| crystal | symmetry | case | method | remark | result |
|---|---|---|---|---|---|
| TiPt3Sb5 | P63/mmc | (0001) surface | ML-r²SCAN+rVV10 | - | work function 4.5 eV |
| CuAl₂–β-Ga₂O₃(001) interface | - | - | ML-r²SCAN with HSE06 band edges | this method failed a lab check | electron barrier -0.1 eV |
| MnSi₂(PO₄)₃ | R3̄c, rhombohedral | (011̄2) surface plane, from the bulk band edges | ML-DFT-HSE06 | - | ionization potential 9.2 eV |
| ZrW₂–ZnS(001) interface | - | - | ML-DFT-r2SCAN | - | interface energy 0.2 J/m² |
| Ca₂Fe₄PN₃ | Ibca, orthorhombic | - | ML-DFT-r2SCAN | - | bulk modulus 114 GPa |
| Na6UCu2Ge5S14 | Cmc21 | - | ML-r²SCAN and HSE06 | - | static dielectric constant 10 |
| antimony (Sb) | R3̄m, rhombohedral | dilute solid solution of rhodium | ML-r²SCAN+rVV10 | - | heat of solution from its element 0.2 eV |
| bcc molybdenum | - | dilute solid solution of germanium | ML-DFT-r2SCAN | - | heat of solution from its element 0.0 eV |
| C2/m NbSb2(20-1) on Pca21 ZrO2(110), fit 3 | - | - | ML-r²SCAN+rVV10 with HSE06 band edges | this method failed a lab check | electron barrier 1.9 eV |
| CrN₂Se₂ | P4̄3m, cubic | (111) surface plane | ML-RPBE | - | adsorption energy of H by RPBE -0.3 eV |
| MgTa₉Zn₂N₃ (magnesium tantalum zinc nitride) | I4/m, tetragonal | - | ML-DFT-r2SCAN | - | resistivity at 300 K 68 μΩ cm |
| SnO(001) [P4/nmm] with a W₅Si₃(100) [I4/mcm] overlayer | - | - | ML-r²SCAN+rVV10 with HSE06 band edges | this method failed a lab check | electron barrier -0.1 eV |
| P21/m Bi2In4S9(001) on Fm-3m Ag(111) | - | - | ML-r²SCAN+rVV10 | this method failed a lab check | work of separation 1.0 J/m² |
| Y₂Hf₄U₁₂TaTi₆O₄₂ | P1, triclinic | - | ML-DFT-HSE06 | - | predicted band gap 1.3 eV |
| ZrCoWO₉ (zirconium cobalt tungsten oxide) | I4̄2m, tetragonal | - | ML-r²SCAN+rVV10 | - | mean electron effective mass 5 electron masses |
| Ba₂Ti₂O₅ (barium titanium oxide) | Pmmm, orthorhombic | - | ML-r²SCAN+U | - | predicted band gap 0.0 eV |
| amorphous GaTaOx (Ga:Ta = 65:35) | - | - | an ML model of a learned potential | - | density 5.4 g/cm³ |
| monolayer BiOBr on Pd(110) | - | - | ML-r²SCAN+rVV10 with HSE06 band edges | this method failed a lab check | electron barrier -0.2 eV |
| Mo6Co6C | Fd-3m | (110) surface | an ML model of the study of adsorption in HSE06+D4 (starting from r²SCAN's structures) | - | adsorption energy of O by HSE06+D4 -1.8 eV |
| BN(0001) [P6₃/mmc] with a Co(100) [Fm3̄m] overlayer | - | - | ML-r²SCAN+rVV10 with HSE06 band edges | this method failed a lab check | electron barrier 2.2 eV |
| a-Si₀.₈Al₀.₂O₁.₉ gate dielectric on 3C-SiC | - | - | ML-r²SCAN with hybrid band edges | a learned potential made the glass; this method failed a lab check | electron barrier 3.5 eV |
| Bi₃CBr₅ | P1̄, triclinic | - | ML-r²SCAN+rVV10 | - | hole mass 1.7 m_e |
| Bi2S3 | P-3m1 | (0001) surface | ML-r²SCAN+D4 | - | ionization potential 6.6 eV |
| tetragonal magnesium orthotitanate | - | Fe substituting for Mg, Δμ at the growth limit of lowest defect ΔHf | ML-r²SCAN with HSE06 band edges | further charges may be stable | formation energy with Fermi level in mid gap -0.7 eV |